Rough figures, taken from calculations and perturbed at random.

Evaluating the segregation energy (from the interior of Si) for Zn in place of Ge or Si at the interface of Ge on Si(001) (1.69×10¹⁴ per cm²) with approximate HSE gives about -0.89 eV.
Approximate HSE segregation energy (from the interior of In0.5Ga0.5As) for the In0.5Al0.5As/In0.5Ga0.5As(001) heterojunction with an interfacial H interstitial (incorporated dose: 1.44x10^14 at/cm2): about -0.09 eV.
The entry for Ga in place of Ge or Si at the interface of Si0.75Ge0.25 on Si(001) (1.69×10¹⁴ per cm²) (remark: the alloy is an ordered stand-in) records the approximate r²SCAN segregation energy (from the interior of Si) as about -0.1 eV.
Checked the approximate HSE segregation energy (from the interior of Si0.5Ge0.5) for As replacing Ge or Si at the interface between Si0.5Ge0.5 and the Si(001) substrate (incorporated dose: 1.69x10^14 at/cm2) (remark: the alloy is an ordered stand-in) and got about -0.1 eV.
Entry for B in place of Ge or Si at the interface of Si0.75Ge0.25 on Si(110) (1.19×10¹⁴ per cm²) (remark: the alloy is an ordered stand-in): approximate r²SCAN segregation energy (from the interior of Si) = about -0.08 eV.
Using approximate r²SCAN, we find that the segregation energy (from the interior of Si) for Sb in place of Ge or Si at the interface of Si0.5Ge0.5 on Si(001) (1.69×10¹⁴ per cm²) (remark: the alloy is an ordered stand-in) is 0.0 eV.
With exchange and correlation described by approximate HSE, the segregation energy (from the interior of In0.5Al0.5As) for the In0.5Al0.5As/InP(001) heterojunction with an interfacial F interstitial (incorporated dose: 1.43x10^14 at/cm2) is -0.05 eV.
Question: For Bi replacing Ge or Si at the interface between Si0.75Ge0.25 and the Si(001) substrate (incorporated dose: 1.69x10^14 at/cm2) (remark: the alloy is an ordered stand-in), what is the segregation energy (from the interior of Si) in approximate HSE? Answer: about 0.01 eV.
At the approximate HSE level, the segregation energy (from the interior of Si) for As in place of Ge or Si at the interface of Si0.75Ge0.25 on Si(110) (1.19×10¹⁴ per cm²) (remark: the alloy is an ordered stand-in) is 0.00 eV.
Approximate r²SCAN predicts the segregation energy (from the interior of In0.25Ga0.75As) for substitutional Si on the Ga or In site at the In0.25Ga0.75As/GaAs(001) heterointerface (incorporated dose: 0.78x10^14 at/cm2) to be about 0.0 eV.
For Mg in place of Ge or Si at the interface of Si0.5Ge0.5 on Si(001) (0.84×10¹⁴ per cm²) (remark: the alloy is an ordered stand-in), the segregation energy (from the interior of Si) expected from approximate r²SCAN is -0.44 eV.
At the approximate HSE level, the segregation energy (from the interior of Si0.5Ge0.5) for O as an interstitial at the interface of Si0.5Ge0.5 on Si(001) (1.69×10¹⁴ per cm²) (remark: the alloy is an ordered stand-in) is 0.1 eV.
Estimated segregation energy (from the interior of Si) for Be replacing Ge or Si at the interface between Si0.75Ge0.25 and the Si(110) substrate (incorporated dose: 0.6x10^14 at/cm2) (remark: the alloy is an ordered stand-in) (approximate r²SCAN): about -0.27 eV.
Next is the Si0.5Ge0.5/Si(110) heterojunction with H incorporated interstitially at the interface (incorporated dose: 0.6x10^14 at/cm2) (remark: the alloy is an ordered stand-in), where approximate r²SCAN puts the segregation energy (from the interior of Si0.5Ge0.5) at about -0.01 eV.
Q: What is the approximate r²SCAN segregation energy (from the interior of GaN) for Te replacing N at the interface between AlN and the GaN(0001) substrate (incorporated dose: 2.85x10^14 at/cm2)? A: 0.03 eV.
Next is Cu in an interfacial interstitial site of the Si-on-Si0.75Ge0.25(001) heterostructure (incorporated dose: 1.66x10^14 at/cm2) (remark: the alloy is an ordered stand-in), where approximate r²SCAN puts the segregation energy (from the interior of Si) at 0.0 eV.
Approximate r²SCAN | interstitial oxygen at the interface of germanium grown on (001)-oriented silicon (incorporated dose: 1.69x10^14 at/cm2) (remark: a nearly equal site gives another shift) | segregation energy (from the interior of Si) | -0.05 eV
